{"compound": "triclinic SnK2Se3", "space_group": "P-1", "method": "ML-r2SCAN", "m_h [m0]": 2.66}
{"compound": "triclinic Al2ZnSe2S2", "space_group": "P1", "method": "ML-r2SCAN", "m_h [m0]": 1.22}
{"compound": "orthorhombic W2S9P2", "space_group": "Pbcn", "method": "ML-r2SCAN+U", "m_h [m0]": 2.48}
{"compound": "monoclinic C2H4O2N2", "space_group": "P2_1/c", "method": "ML-r2SCAN+rVV10", "m_h [m0]": 3.09}
{"compound": "tetragonal Be4AsPI2", "space_group": "I-42m", "method": "ML-r2SCAN+rVV10", "m_h [m0]": 0.55}
{"compound": "triclinic C22H18Cl4O2", "space_group": "P-1", "method": "ML-r2SCAN+rVV10", "m_h [m0]": 6.6}
{"compound": "tetragonal Nb2PuPbO8", "space_group": "P4/mmm", "method": "ML-r2SCAN", "m_h [m0]": 1.95}
{"compound": "triclinic C12H12Br3N2P", "space_group": "P-1", "method": "ML-r2SCAN+rVV10", "m_h [m0]": 8.3}
{"compound": "CuBe2GaSe4", "space_group": "I-42m", "method": "ML-r2SCAN", "m_h [m0]": 0.74}
{"compound": "monoclinic AlMn2La3CaSrO12", "space_group": "Cm", "method": "ML-r2SCAN+U", "m_h [m0]": 2.23}
{"compound": "GdIn3S6", "space_group": "P21/m", "method": "an ML model of a calculation of effective masses (r2SCAN on HSE06's structure, without spin-orbit coupling)", "direction-averaged hole mass [m0]": 1.47}
{"compound": "triclinic C28H26N4O10S2", "space_group": "P-1", "method": "ML-r2SCAN+rVV10", "m_h [m0]": 9.1}